{"formula": "OsGaAl2", "sg": "P42/mnm", "xc": "ML-r2SCAN", "remark": "without LO-TO splitting", "highest phonon wavenumber at q = 0 (without LO–TO splitting) [cm⁻¹]": 440}
{"formula": "tetragonal Na2ScInSe4", "sg": "I-4", "xc": "ML-r²SCAN+rVV10", "remark": "without LO-TO splitting", "highest phonon wavenumber at q = 0 (without LO–TO splitting) [cm⁻¹]": 279}
{"formula": "orthorhombic Ni2HfO5", "sg": "Pbam", "xc": "ML-r2SCAN", "remark": "without LO-TO splitting", "highest phonon wavenumber at q = 0 (without LO–TO splitting) [cm⁻¹]": 745}
{"formula": "double perovskite strontium aluminum niobate", "xc": "ML-r²SCAN+U", "remark": "without LO-TO splitting", "highest phonon wavenumber at q = 0 (without LO–TO splitting) [cm⁻¹]": 857}
{"formula": "monoclinic Am3Zr2Cr10Rh6O45", "sg": "C2/c", "xc": "ML-r²SCAN+U", "remark": "without LO-TO splitting", "highest phonon wavenumber at q = 0 (without LO–TO splitting) [cm⁻¹]": 861}
{"formula": "monoclinic InGaHfO5", "sg": "P2/m", "xc": "ML-r2SCAN", "remark": "without LO-TO splitting", "highest phonon wavenumber at q = 0 (without LO–TO splitting) [cm⁻¹]": 783}
{"formula": "monoclinic Nd3YBi4Te3Au6", "sg": "C2", "xc": "ML-r2SCAN", "remark": "without LO-TO splitting", "highest phonon wavenumber at q = 0 (without LO–TO splitting) [cm⁻¹]": 153}
{"formula": "Cs6AcLaNb4O16", "sg": "Cc", "xc": "ML-r2SCAN", "remark": "without LO-TO splitting", "highest phonon wavenumber at q = 0 (without LO–TO splitting) [cm⁻¹]": 841}
{"formula": "monoclinic Na2SrCoV2O8", "sg": "P2_1/c", "xc": "ML-r²SCAN+U", "remark": "without LO-TO splitting", "highest phonon wavenumber at q = 0 (without LO–TO splitting) [cm⁻¹]": 921}
{"formula": "tetragonal TiGeSb", "sg": "P4/nmm", "xc": "ML-r2SCAN", "remark": "without LO-TO splitting", "highest phonon wavenumber at q = 0 (without LO–TO splitting) [cm⁻¹]": 268}
{"formula": "monoclinic ordered AcZrTa0.5Nb0.5S6", "sg": "P2", "xc": "ML-PBE0", "remark": "without LO-TO splitting", "highest phonon wavenumber at q = 0 (without LO–TO splitting) [cm⁻¹]": 417}
{"formula": "orthorhombic potassium chlorate(VII)", "sg": "Pnma", "xc": "ML-r2SCAN", "remark": "without LO-TO splitting", "highest phonon wavenumber at q = 0 (without LO–TO splitting) [cm⁻¹]": 1187}
{"formula": "Sc4Ti3O12", "sg": "P-1", "xc": "ML-r2SCAN", "remark": "without LO-TO splitting", "highest phonon wavenumber at q = 0 (without LO–TO splitting) [cm⁻¹]": 781}
{"formula": "Sr2Co2OF6", "sg": "Fd-3m", "xc": "ML-r2SCAN", "remark": "without LO-TO splitting", "highest phonon wavenumber at q = 0 (without LO–TO splitting) [cm⁻¹]": 548}
{"formula": "CaSnTeSe", "sg": "P4/nmm", "xc": "ML-r²SCAN+rVV10", "remark": "without LO-TO splitting", "highest phonon wavenumber at q = 0 (without LO–TO splitting) [cm⁻¹]": 190}
{"formula": "CaNiTi2O6", "sg": "C2/c", "xc": "ML-r2SCAN", "remark": "without LO-TO splitting", "highest phonon wavenumber at q = 0 (without LO–TO splitting) [cm⁻¹]": 821}
{"formula": "tetragonal GdGaFe9As9O36", "sg": "I-4", "xc": "ML-PBEsol", "remark": "without LO-TO splitting", "highest phonon wavenumber at q = 0 (without LO–TO splitting) [cm⁻¹]": 866}
{"formula": "orthorhombic MgIBr", "sg": "Pnma", "xc": "ML-r²SCAN+rVV10", "remark": "without LO-TO splitting", "highest phonon wavenumber at q = 0 (without LO–TO splitting) [cm⁻¹]": 287}
{"formula": "LiCd(CO2)3", "sg": "R3", "xc": "ML-r2SCAN", "remark": "without LO-TO splitting", "highest phonon wavenumber at q = 0 (without LO–TO splitting) [cm⁻¹]": 1644}
{"formula": "Sr3Ga2O6", "sg": "C2/c", "xc": "ML-r2SCAN", "remark": "without LO-TO splitting", "highest phonon wavenumber at q = 0 (without LO–TO splitting) [cm⁻¹]": 734}
{"formula": "monoclinic SrLi2HfZn3Ag2S8", "sg": "C2/m", "xc": "ML-r2SCAN", "remark": "without LO-TO splitting", "highest phonon wavenumber at q = 0 (without LO–TO splitting) [cm⁻¹]": 386}
{"formula": "orthorhombic B3VSe6", "sg": "Cmc2_1", "xc": "ML-r2SCAN", "remark": "without LO-TO splitting", "highest phonon wavenumber at q = 0 (without LO–TO splitting) [cm⁻¹]": 719}
{"formula": "monoclinic AsTe2", "sg": "C2", "xc": "ML-r2SCAN", "remark": "without LO-TO splitting", "highest phonon wavenumber at q = 0 (without LO–TO splitting) [cm⁻¹]": 208}
{"formula": "monoclinic Mg2CrSi2MoO10", "sg": "C2", "xc": "ML-r²SCAN+U", "remark": "without LO-TO splitting", "highest phonon wavenumber at q = 0 (without LO–TO splitting) [cm⁻¹]": 1007}
{"formula": "Li8CrO6", "sg": "P-1", "xc": "ML-r2SCAN", "remark": "without LO-TO splitting", "highest phonon wavenumber at q = 0 (without LO–TO splitting) [cm⁻¹]": 718}
{"formula": "Sc3(P2O7)2", "sg": "P21/c", "xc": "ML-r2SCAN", "remark": "without LO-TO splitting", "highest phonon wavenumber at q = 0 (without LO–TO splitting) [cm⁻¹]": 1220}
{"formula": "orthorhombic ordered LiBr0.75Cl0.25", "sg": "Pmn2_1", "xc": "ML-r2SCAN", "remark": "without LO-TO splitting", "highest phonon wavenumber at q = 0 (without LO–TO splitting) [cm⁻¹]": 400}
{"formula": "FrSbO3", "sg": "R-3", "xc": "ML-r²SCAN+rVV10", "remark": "without LO-TO splitting", "highest phonon wavenumber at q = 0 (without LO–TO splitting) [cm⁻¹]": 674}
{"formula": "triclinic Ge5C2F2", "sg": "P-1", "xc": "ML-r2SCAN", "remark": "without LO-TO splitting", "highest phonon wavenumber at q = 0 (without LO–TO splitting) [cm⁻¹]": 838}
{"formula": "MgSnHgF6", "sg": "R3", "xc": "ML-r²SCAN+U", "remark": "without LO-TO splitting", "highest phonon wavenumber at q = 0 (without LO–TO splitting) [cm⁻¹]": 473}
{"formula": "FeTi2VO8", "sg": "C2/m", "xc": "ML-r²SCAN+U", "remark": "without LO-TO splitting", "highest phonon wavenumber at q = 0 (without LO–TO splitting) [cm⁻¹]": 837}
{"formula": "tetragonal LiLaCu2O4", "sg": "I4/mmm", "xc": "ML-PBEsol+U", "remark": "without LO-TO splitting", "highest phonon wavenumber at q = 0 (without LO–TO splitting) [cm⁻¹]": 586}